La2SnO5 [Pnma], temperature: 300 / ML-r2SCAN / mean κ_lat at 300 K with no phonon–isotope scattering (r2SCAN phonon BTE) 4.2 W/m·K
YPdSb [F-43m], 300 K / ML-r2SCAN / lattice contribution to thermal conductivity in the isotopically pure limit 7.0 W/m·K
NaMg2TlSe4 [Cm] / ML-r2SCAN+rVV10 / mean κ_lat at 300 K with no phonon–isotope scattering (r2SCAN phonon BTE) 1.61 W/m·K
Sr17Ta10S42 [P1], 300 K / ML-r2SCAN / lattice contribution to thermal conductivity in the isotopically pure limit 0.63 W/m·K
Sr3SiS [P-421c] / ML-r2SCAN+rVV10 / mean κ_lat at 300 K with no phonon–isotope scattering (r2SCAN phonon BTE) 1.47 W/m·K
AgInGeS4 [P1] / ML-r2SCAN / mean κ_lat at 300 K with no phonon–isotope scattering (r2SCAN phonon BTE) 1.43 W/m·K
Ni2MoO5 [P-1], temperature: 300 / ML-r2SCAN / mean κ_lat at 300 K with no phonon–isotope scattering (r2SCAN phonon BTE) 4.9 W/m·K
CaMgWO6 [R32], 300 K / ML-r2SCAN+U / lattice contribution to thermal conductivity in the isotopically pure limit 3.3 W/m·K
Na2La2Y2SbO9 [Cm], 300 K / ML-r2SCAN / lattice contribution to thermal conductivity in the isotopically pure limit 2.30 W/m·K
NdSBr [I-43m], 300 K / ML-r2SCAN+rVV10 / lattice contribution to thermal conductivity in the isotopically pure limit 1.60 W/m·K
Al4TiO8 [C2/m], 300 K / ML-r2SCAN / lattice contribution to thermal conductivity in the isotopically pure limit 18.0 W/m·K
KBa2IO6 [P2_1/c], 300 K / ML-r2SCAN / lattice contribution to thermal conductivity in the isotopically pure limit 1.03 W/m·K
Ca12Sn6S19 [Pc], 300 K / ML-r2SCAN+rVV10 / lattice contribution to thermal conductivity in the isotopically pure limit 1.31 W/m·K
Ba3Y2O6 [I4/mmm], 300 K / ML-r2SCAN / lattice contribution to thermal conductivity in the isotopically pure limit 2.00 W/m·K
K4Mg3CdBi2As2 [Cc], 300 K / ML-r2SCAN / lattice contribution to thermal conductivity in the isotopically pure limit 0.94 W/m·K
Sr2TlSbO6 [P21/c], at 300 K / ML-r2SCAN / lattice contribution to thermal conductivity in the isotopically pure limit 2.49 W/m·K